formula & space group & method & predicted minimum vertical gap between the valence and conduction bands [eV] \\
\hline
tetragonal radium osmium oxide (Ra$_2$OsO$_6$) & P4$_2$/mnm, No. 136 & ML-HSE & 2.1 \\